According to ML-r2SCAN, ZnMgTiS4 (space group Imma) has an incompressibility of 81 GPa.